# Approximate values from a learned model (not first-principles results)

We ran ML-r2SCAN meta-GGA on Ba3Ga2F12 [P4/mbm] and found that its static dielectric constant κ is 9.4.

We ran ML-r2SCAN+D3 on a-Ga–Ge–As–Te (18 at.% Ga, 39 at.% Ge, 6 at.% As and 37 at.% Te) (remark: a learned potential made the glass) and found that its energy of formation per atom is -0.06 eV/atom.

When Pnnm PtO2(100) on Pnma MoO3(100) is calculated with ML-r2SCAN+rVV10 with HSE06 band edges, the VBM of PtO2 relative to MoO3 is 1.60 eV.

We ran ML-r2SCAN+rVV10 with HSE06 band edges on the Bi (01-12)/monolayer GaS junction (remark: this method failed a lab check) and found that its Schottky barrier to the conduction band is 0.62 eV.

We ran ML-r2SCAN meta-GGA on NaAgO [I4/mmm] and found that its directionally averaged lattice thermal conductivity κl at 300 K for a monoisotopic composition (Peierls–Boltzmann equation, r2SCAN) is 4.7 W/m·K.

When Zn vacancy migration in Zn2(SeO3)Br2 [Pccn] (ion charge: 2, path: the easiest) is calculated with ML-r2SCAN+rVV10 on a learned potential's paths, the migration barrier Em is 0.61 eV.

When the (100) face of CaB2C6 [Cmmm] is calculated with ML-r2SCAN+rVV10, the surface energy σ is 1.11 J m-2.

We ran ML-r2SCAN, quasi-harmonic to first order on CaCu2Ge [P6_3/mmc] and found that its αV/3 at 300 K (r2SCAN) is 16.9 10⁻⁶/K.

We ran ML-r2SCAN+U on the (101) face of ScMn2InBi2O10 [Imm2] and found that its ionization potential is 5.59 eV.

When the OsZr/Al2O3 interface is calculated with ML-r2SCAN meta-GGA (remark: a learned potential made the glass; this method failed a lab check), the EWF is 3.62 eV.

When Y4Ti3O12 [Fdd2] is calculated with ML-r2SCAN+U, the incompressibility is 160 GPa.

When a N_{O} center in BaLa2ZnO5 [I4/mcm] is calculated with ML-r2SCAN with HSE06 band edges (remark: further charges may be stable), the ε(0/-) − Ev is 1.74 eV.

We ran ML-DD-RSH-CAM on P vacancy in RbMg4As2P [P4/mmm] (remark: further charges may be stable) and found that its ε(+/0) − Ev is 2.01 eV.

When R-3 CaSnF6(01-12) on 4H SiC(0001)B, fit 2 is calculated with ML-r2SCAN+rVV10 (remark: this method failed a lab check), the W_sep is 1.59 J m-2.

When amorphous Hf62Al38 oxynitride with 16% N is calculated with ML-r2SCAN+rVV10 (remark: a learned potential made the glass), the ΔE_form is -3.20 eV/atom.

When the (121) face of Li2Mo3S4 [P-1] is calculated with ML-r2SCAN meta-GGA, the ionization potential is 4.59 eV.